Every entry in this file is a machine-learned estimate of what the listed functional would return, not a calculated or measured result. Some random noise has been added.

Using surrogate r2SCAN, we find that the work of separation (relaxed, with the impurity staying on whichever surface gives the lower energy) for Zr(0001) bonded to bixbyite-type Sc2O3(110) with Cl at 5.1 atoms per nm² in between (remark: not checked against measurements) is 0.6 J/m2.
As for the nearest-neighbour configuration of the Zr-on-Si substitution and the Zr_Si substitutional defect in Si (Fd-3m), the pairing energy (isolated neutral defects minus neutral pair, positive if bound) with surrogate HSE06 comes out at about 2.2 eV.
With the surrogate r2SCAN functional, the interface segregation energy for one B atom in an interstitial position at the interface that Si(111) forms with HfNi2Si2 (remark: an idealized interface) works out to -3.67 eV.
The predicted pairwise binding energy for a substitutional W atom as a nearest neighbour of the Ca-on-Ge substitution in Ge (Fd-3m) (remark: all defects neutral), using surrogate HSE06, is 1.7 eV.
When the Al-on-Si substitution at an interface site in the Mo/Si(001) stack (remark: an idealized interface) is treated with surrogate r2SCAN, the segregation energy (final minus initial energy as the dopant leaves the semiconductor interior for the best interface site) is -1.63 eV.
The surrogate HSE06 result for the binding energy (energy released when two neutral defects form a neutral pair) of an interstitial Co atom as a nearest neighbour of substitutional B on the Sc site in Sc2O3 is 2.51 eV.
Evaluating the association energy (energy released on pairing, with all species neutral) for the Ni interstitial next to the Al-on-Ge substitution in germanium with surrogate HSE06 gives 0.94 eV.
In the surrogate r2SCAN+rVV10 description of NiAl(110) on SrO-ended cubic perovskite-type SrTiO3(001) with O at a dose of 8.8e14 cm^-2 between them (remark: this method failed a lab check: a work of adhesion's change between two substrates), the interfacial work of separation is 1.95 J/m².
For reference, the surrogate HSE06 pair dissociation energy (energy needed to split the neutral pair into isolated neutral defects) for an extra Cr atom between lattice sites immediately neighbouring a single Ag atom replacing Si in silicon is 1.85 eV.
The entry for P on the Si sublattice at the boundary between Si3Ge(001) and a film of amorphous HfO2 (remark: an idealized interface; a learned potential made the glass) records the surrogate r2SCAN interfacial segregation energy as -0.7 eV.
The surrogate r2SCAN data give the interfacial segregation energy for Mg substituting for Si at the interface between Ag3Sb and Si(111) (remark: an idealized interface) as -1.7 eV.
